Surrogate-model predictions

compound & functional & remark & work of separation [J/m²] \\
\hline
B1 LiF(100)/rhombohedral NaInS$_2$(10$\bar{1}$4) interface & ML-r2SCAN+rVV10 & - & 0.32 \\
tetragonal Fe$_2$B(101)/B1 CdO(100) interface & ML-r2SCAN+rVV10 & this method failed a lab check: work of separation & 1.76 \\
cubic Yb(111)/orthorhombic Zr$_2$Se(110) interface & ML-r2SCAN+rVV10 & - & 1.76 \\
pyrochlore Bi$_2$Ru$_2$O$_7$(110)/hexagonal Cr$_2$AlC(0001) interface & ML-r2SCAN+rVV10 & - & 3.8 \\
Fm-3m Au(110) on Pm-3m LaPb3(100) & ML-r2SCAN+rVV10 & - & 2.24 \\
Im-3m Ta(110) on Pm-3m MgAu(100) & ML-r2SCAN+rVV10 & - & 3.31 \\
Pm-3m ScPt(110) on I41md TaP(001) & ML-r2SCAN+rVV10 & - & 3.65 \\
M-NdNbO$_4$(22$\bar{1}$)/trigonal Pr$_2$O$_3$(0001) interface & ML-r2SCAN+rVV10 & - & 1.82 \\
tetragonal Ta$_2$Se(001)/thortveitite-type In$_2$Si$_2$O$_7$(110) interface & ML-r2SCAN+rVV10 & this method failed a lab check: work of separation & 0.56 \\
CeO$_2$(110) (fluorite structure)–Ir(111) interface & ML-r2SCAN+rVV10 & this method failed a lab check: a work of adhesion's change between two substrates & 1.45 \\
Fm-3m Ca(100) on Pm-3m HfIr3(111) & ML-r2SCAN+rVV10 & - & 2.5 \\
FeB-type ZrGe(110)/cubic SiGe(110) interface & ML-r2SCAN+rVV10 & this method failed a lab check: work of separation & 2.12 \\
tetragonal ZrS(001)/body-centered tetragonal Pa(101) interface & ML-r2SCAN+rVV10 & - & 1.96 \\
cubic Ir(111)/rhombohedral CuInO$_2$(11$\bar{2}$0) interface & ML-r2SCAN+rVV10 & this method failed a lab check: work of separation & 1.79 \\
P6/mmm TiB2(0001) on Pnma YAlO3(110) & ML-r2SCAN+rVV10 & this method failed a lab check: work of separation & 2.6 \\
orthorhombic Zr$_2$Se(100)/fcc Cu(110) interface & ML-r2SCAN+rVV10 & - & 2.03 \\